A fitted model's guesses for real and hypothetical materials (not calculations):

When UTiP in P4/nmm is calculated with ML-DFT (r2SCAN), the heat of formation is -1.00 eV/atom.